At the ML-r2SCAN with HSE06 band edges level, Mn$_\text{Ag}$ in GaHg$_2$AgS$_4$ (I$\bar{4}$2m, no. 121) (at the chemical potential limit most favorable to the defect) (remark: further charges may be stable) shows a defect formation energy E^f for a mid-gap Fermi level of -0.4 eV.
At the ML-HSE06 + SOC level, Hg0.5Mg0.5S0.8125Se0.1875/In0.3125Ga0.6875As on GaSb(110) (remark: this method failed a lab check) shows a conduction band offset (In$_{0.3125}$Ga$_{0.6875}$As relative to Hg$_{0.5}$Mg$_{0.5}$S$_{0.8125}$Se$_{0.1875}$) of -0.3 eV.
At the ML-r2SCAN+rVV10 level, amorphous Te78Nb22 oxide (remark: a learned potential made the glass) shows a material density of 5.4 g/cm3.
At the ML-r2SCAN0 level, MgCa3O4 (Pm-3m) shows a static ε$_r$ of 21.
At the ML-r2SCAN+U level, Be7BaMnTi7O24 (R3m) shows a hole effective mass m$_p$* of 5 m0.
According to ML-r2SCAN+rVV10, PdHg$_2$Tl$_2$Br$_8$ (C2/m, no. 12) (remark: without LO-TO splitting) has a highest phonon wavenumber at q = 0 (without LO–TO splitting) of 255 cm⁻¹.
At the ML-r2SCAN level, dilute-limit Ag incorporation in zinc (P6$_3$/mmc, no. 194) shows a solution energy relative to the elemental solute of 0.3 eV.
At the ML-r2SCAN level, Au/Ni site exchange in Au$_9$Ag$_6$Ni$_5$ (P$\bar{3}$m1, no. 164) (charge: 0) shows a swap energy ΔE$_{swap}$ for two nearby atoms of -0.1 eV.
According to ML-r2SCAN, Cd3V2O8 (P21/c) has a conduction-band effective mass of 2.0 m0.
According to ML-r2SCAN, the (111) surface of Mg3Al (Pnma) has a work function Φ of 3.7 eV.
At the ML-r2SCAN level, the (131) surface of Nb14PdPt (Cmmm) shows a surface energy of 2.3 J/m2.
At the ML-r2SCAN level, Ti$_2$ZrGe (Cmcm, no. 63) shows a K$_0$ of 125 GPa.